{"formula": "francium potassium silver arsenide FrK₂Ag₃As₂", "sg": "R3̄m", "xc": "ML-r2SCAN+rVV10", "conduction-band effective mass [m_0]": 0.28}
{"formula": "RbCa4(ScO3)3", "sg": "Ama2", "xc": "ML-r²SCAN", "conduction-band effective mass [m_0]": 0.9}
{"formula": "Ba₆Si₃Mo₃Se₄S₁₄", "sg": "P3m1", "xc": "ML-r2SCAN+rVV10", "conduction-band effective mass [m_0]": 2.0}
{"formula": "V6OF11", "sg": "Amm2", "xc": "ML-r2SCAN+U", "conduction-band effective mass [m_0]": 7}